Machine-learning estimates, not calculations

Y(0001) on ZrSi(111) (FeB structure) / ML-estimated r²SCAN+rVV10 (remark: this method has passed no lab check, and failed one on pairs that react) / work of separation W_sep 2.58 J/m²
CrB-type NiB(010)/tetragonal Y2BiO2(001) stack / ML-estimated r²SCAN+rVV10 / work of separation W_sep 2.77 J/m²
α-V2C(110)/monoclinic ZrTe3(001) stack / ML-estimated r²SCAN+rVV10 / work of separation W_sep 2.68 J/m²
cubic YMg(110)/trigonal Ni2In3(01-11) stack / ML-estimated r²SCAN+rVV10 / work of separation W_sep 2.27 J/m²
Fm-3m Pb(111) on Pmn21 Cu2MgSiSe4(110) / ML-estimated r²SCAN+rVV10 (remark: this method failed a lab check: work of separation) / work of separation W_sep 0.39 J/m²
orthorhombic Ag3Sn(001)/hexagonal AuSn(0001) stack / ML-estimated r²SCAN+rVV10 / work of separation W_sep 1.83 J/m²
oP10-CrB4(100)/orthorhombic Cr3C2(001) stack / ML-estimated r²SCAN+rVV10 / work of separation W_sep 6.84 J/m²
fcc Al(111)/β-Ba2TiO4(001) stack / ML-estimated r²SCAN+rVV10 (remark: this method failed a lab check: work of separation) / work of separation W_sep 0.82 J/m²
P-3m1 Sm2O2S(01-11) on P42/mmc PtS(110) / ML-estimated r²SCAN+rVV10 / work of separation W_sep 1.08 J/m²
Ruddlesden-Popper Ba2ZrS4(001)/tetragonal WO3(001) stack / ML-estimated r²SCAN+rVV10 / work of separation W_sep 0.36 J/m²
fcc Au(110)/hexagonal Hf5Si3(10-11) stack / ML-estimated r²SCAN+rVV10 / work of separation W_sep 3.84 J/m²
Pb(001) on HfO2(100) (polar orthorhombic hafnia structure) / ML-estimated r²SCAN+rVV10 (remark: this method failed a lab check: a work of adhesion's change between two substrates) / work of separation W_sep 0.45 J/m²
cubic ZnS(110)/trigonal Si3N4(10-10) stack / ML-estimated r²SCAN+rVV10 / work of separation W_sep 1.51 J/m²
TiN(001) deposited on Mo2C(101) (ζ-Fe2N type) / ML-estimated r²SCAN+rVV10 (remark: this method has passed no lab check, and failed one on pairs that react) / work of separation W_sep 3.18 J/m²
fcc Rh(100)/rhombohedral Ba3As2O8(01-12) stack / ML-estimated r²SCAN+rVV10 (remark: this method failed a lab check: work of separation) / work of separation W_sep 0.96 J/m²
P63/mmc Zn(0001) on Pnma SrCaGe(100) / ML-estimated r²SCAN+rVV10 (remark: this method failed a lab check: work of separation) / work of separation W_sep 1.13 J/m²